Estimates for ideal, clean interfaces

[ML-r2SCAN+rVV10] P63/mmc RhTe(10-10) on Pm-3m RbGeI3(100) (remark: this method failed a lab check: work of separation): W_sep = 0.28 J m-2
[ML-r2SCAN+rVV10] P6_3/mmc AlTi4N3(0001)/Pm-3m LaPd3(111): W_sep = 3.78 J m-2